# Properties predicted by machine learning for possibly hypothetical materials

Compound	Symmetry	Case	Method	Remark	Result
Bi3Os/amorphous Al2O3 stack	-	-	ML-r²SCAN	a learned potential made the glass; this method failed a lab check	effective work function (EWF) 4.24 eV
P63/mmc BN(0001) on Fm-3m TbN(100)	-	-	ML-r2SCAN+rVV10	this method failed a lab check	work of separation 0.43 J/m2
PoSe2F2	#2	-	ML-r2SCAN and r2SCAN+rVV10	-	static ε_r 20.7
Ti4Co2Pd3Pt3Rh4	C2/m	-	ML-r²SCAN	-	predicted E_g 0.00 eV
NiAlNbO5 (nickel aluminum niobium oxide)	#15	substitutional ruthenium on the niobium site, at the chemical potential limit most favorable to the defect	ML-r2SCAN with HSE06 band edges	further charges may be stable	energy of defect formation with the Fermi level at the gap centre 0.54 eV
Ba5Ir8O21	C2/c	Ba migration by the vacancy mechanism, charge: 2, path: the easiest	ML-r2SCAN on a learned potential's paths	-	migration energy barrier 1.47 eV
MgZnO2 (magnesium zinc oxide)	#156	substitutional aluminum on the zinc site	ML-r2SCAN with HSE06 band edges	further charges may be stable	(0/+) charge transition level above the VBM 3.46 eV
K3Pu2Ga2O8 (potassium plutonium gallium oxide)	#139	(112) face	ML-r²SCAN	-	E_surf 0.80 J/m2
Cs2Er2MoO4(AsO4)2	#19	-	ML-PBE0	-	clamped-ion dielectric permittivity ε(∞) 2.70
La-Ru-Cu compound La2Ru2Cu15	#99	(Cu_Ru + Ru_Cu) defect complex, charge: 0	ML-r²SCAN	-	formation energy of a close antisite pair -0.22 eV
TlPaF6 (thallium protactinium fluoride)	#148	-	ML-r2SCAN+rVV10	-	effective mass of a hole (m*_h) 2.39 m₀
a-Ti58H42 (density 2.168 g/cm³)	-	-	ML-r²SCAN	a learned potential made the glass	total dielectric constant (electronic + ionic) 15.5
In(101) on KBr(110) (rock salt structure)	-	-	ML-r2SCAN+rVV10 with HSE06 band edges	-	Schottky barrier height for electrons 2.18 eV
Sc-Zr-Sn compound Sc6ZrSn	#123	(201) face	an ML model of the study of adsorption in HSE06+D4 (starting from r2SCAN's structures)	-	O adsorption energy (HSE06+D4) -3.88 eV
P2Se2S	#12	(100) face, from the bulk band edges	ML-r2SCAN+rVV10	-	VBM depth below vacuum 5.19 eV
ZnSn2Te	R3m	-	ML-HSE	-	predicted E_g 0.28 eV
CsKCe2P8O24	#1	-	ML-r²SCAN	without LO-TO splitting	top zone-centre optical mode 1313 cm⁻¹
K2Lu2B2TeO10	P21/c	-	ML-r²SCAN	-	predicted E_g 3.74 eV
Ti(10-11)/1L antimonene	-	-	ML-r2SCAN+rVV10	-	W_ad (unrelaxed) 3.66 J/m2
In0.8125Al0.1875As0.1875P0.8125/In0.4375Al0.5625P0.625Sb0.375 on Zn0.125Mg0.875Se(110)	-	-	ML-HSE06 + spin-orbit coupling	this method failed a lab check	ΔE_c (In0.4375Al0.5625P0.625Sb0.375 relative to In0.8125Al0.1875As0.1875P0.8125) 0.43 eV
TlCu3In6GeTe13	#1	-	ML-r²SCAN	-	formation energy per atom -0.33 eV/atom
CrGa9Sb7Se28S4	#2	-	ML-r2SCAN+rVV10	without LO-TO splitting	top zone-centre optical mode 342 cm⁻¹
Sr2MgP2	Cmc21	-	ML-r2SCAN+rVV10	-	G-modulus 31.2 GPa
Na2Li3NbSe2S3	#1	-	ML-HSE	-	clamped-ion dielectric permittivity ε(∞) 4.37